Estimates, from a fitted model

For each compound: ML-estimated thermal conductivity k [W/(cm K)]; ML-estimated bulk modulus B [GPa]; ML-estimated highest optical mode frequency [cm⁻¹]; ML-estimated melting temperature T_m [kelvin]; ML-estimated Debye temperature [K]
Li2GeS3: 0.0423 37 473 1000 340
triclinic BaSn₇P₁₀ [No. 1]: 0.0159 45 359 1000 270
MgAs₃: 0.0259 44 307 1000 270
Ta₂CoS₆: 0.077 47 408 1500 250
In3Sb4Al: 0.053 49 308 890 220
Sr₅Tl₈Mg₄O₂₁: 0.0198 120 603 1500 320
LiClO₃: 0.0171 27 997 500 350
Zr₃Pd₃As₄: 0.0314 140 273 1700 300
K₂FeS₂: 0.0184 26 363 1100 240
Eu₀.₉Ca₀.₁MgSi: 0.0225 48 313 1400 310
ZnSbS: 0.0274 44 313 1100 250
Sm3Co5O12 [Ia-3d]: 0.060 180 717 2000 500
Li₀.₅₅AlAg₀.₄₅Se₂: 0.0106 50 393 1200 250
Ir₀.₈₃₇₂Rh₀.₀₇₂₈Se₂: 0.0408 120 267 1500 240
ZnGa₂GeSe₆: 0.0161 42 304 1200 240
BaTeP: 0.0121 33 356 1400 190
Tl₃SbSe₃: 0.00318 19 204 620 110
Ti₂SiTe₂O₁₂: 0.0299 90 1018 1300 510
NaCo(WO4)2: 0.0236 100 957 1400 370
Ba₄ZrOs₃O₁₂: 0.0157 150 736 1800 340
Ca₃Ti₂O₇: 0.0246 160 789 2100 610
orthorhombic Rh₂S₂.₇O₀.₃ [No. 60]: 0.071 150 494 1400 400
Ga₂O₂.₉₇Se₀.₀₃: 0.106 190 768 1900 550
Rb₉Be₂ZnSb₅: 0.0081 16 621 910 140